Estimates for ideal, clean interfaces

{"compound": "C2/m CuAl(001) on I4/mmm Ba2ZnN2(001)", "method": "ML-estimated r2SCAN+rVV10", "remark": "this method failed a lab check: work of separation", "work of interfacial separation [J m-2]": 1.45}
{"compound": "tetragonal BaTiO3 (100)/Sr2NI (11-20)", "method": "ML-estimated r2SCAN+rVV10", "work of interfacial separation [J m-2]": 1.5}
{"compound": "Pnma MoGe2(101) on Pm-3m Ni3Si(100)", "method": "ML-estimated r2SCAN+rVV10", "work of interfacial separation [J m-2]": 4.59}
{"compound": "Ir (110)/Bi2Te3 (0001)", "method": "ML-estimated r2SCAN+rVV10", "remark": "this method failed a lab check: work of separation", "work of interfacial separation [J m-2]": 2.19}